Estimated by a model fitted to DFT

When a rhombohedral Cs2O (10-14)/orthorhombic ZnSb (010) stack is calculated with estimated r2SCAN+rVV10, the interface separation energy is 0.4 J m⁻². When Mo (110) bonded to C49-structured TiSi2 (001) is calculated with estimated r2SCAN+rVV10 (remark: this method has passed no lab check, and failed one on pairs that react), the work of interfacial separation per unit area is 4.1 J m⁻². When Pnma LaRhO3(001) on I-42d CuInS2(110) is calculated with estimated r2SCAN+rVV10, the interface separation energy is 1.6 J m⁻². We ran estimated r2SCAN+rVV10 on a tetragonal NbP (101)/hexagonal Pd2Ge (11-21) stack and found that its interface separation energy is 2.7 J m⁻². When a L12 ThRh3 (100)/hexagonal NbAu2 (10-10) stack is calculated with estimated r2SCAN+rVV10, the interface separation energy is 5.6 J m⁻². When a tetragonal Nb5Ge3 (110)/body-centered tetragonal In (101) stack is calculated with estimated r2SCAN+rVV10, the interface separation energy is 2.4 J m⁻². When a bcc Cr (100)/hexagonal Nb3Te4 (10-10) stack is calculated with estimated r2SCAN+rVV10, the interface separation energy is 1.6 J m⁻². We ran estimated r2SCAN+rVV10 on R-3m CsICl2(01-12) on Immm Rb2PtS2(011) and found that its interface separation energy is 0.3 J m⁻². When a hexagonal YGa2 (10-11)/orthorhombic Ag2SO4 (011) stack is calculated with estimated r2SCAN+rVV10 (remark: this method failed a lab check: work of separation), the interface separation energy is 1.8 J m⁻². When a tetragonal BaTe2 (101)/rock-salt TbN (100) stack is calculated with estimated r2SCAN+rVV10, the interface separation energy is 0.7 J m⁻². When Na (110) bonded to tetragonal zirconia-structured ZrO2 (001) is calculated with estimated r2SCAN+rVV10 (remark: this method failed a lab check: a work of adhesion's change between two substrates), the work of interfacial separation per unit area is 0.8 J m⁻². When P63/mmc WS2(0001) on P63/mmc Al5C3N(0001) is calculated with estimated r2SCAN+rVV10, the interface separation energy is 0.6 J m⁻².